These calculated values have been blurred a little, so none is exact.

Applied to the B_Be-B_Be complex in wurtzite beryllia, approximate PBE0 gives the (−/2−) double acceptor level above the valence band as about 8.01 eV.
System: the P_Si-F_O complex in Si2N2O (disilicon dinitride oxide) (Cmc2_1) (remark: some electrons of F_O–P_Si(-4) may be the host's own; F_O–P_Si(-4) may not be converged); functional: approximate PBE0; (2−/4−) transition level above the valence band: about 5.94 eV.
This section concerns the V_O-Ba_Hf complex in m-hafnium dioxide, whose (0/−) acceptor level above the valence band in approximate DFT-HSE06 is 3.95 eV.
The value we adopt for the approximate DFT-HSE06 (0/−) acceptor level above the valence band of Hf on Si's site in alpha-quartz SiO2 (P3221) (remark: at or just beyond a band edge in HSE06) is 7.5 eV.
Note on the H_i-Si_La complex in A-lanthanum(III) oxide: (2+/0) transition level above the valence band with approximate DFT-r2SCAN is 2.96 eV.
The approximate DFT-r2SCAN result for the (0/−) acceptor level above the valence band of the V_B-N_B complex in hexagonal boron nitride is about 2.48 eV.
Method: approximate DFT-HSE06; property: (+/0) donor level above the valence band; structure: the V_N-Hf_Al complex in w-aluminium nitride; value: 3.48 eV.
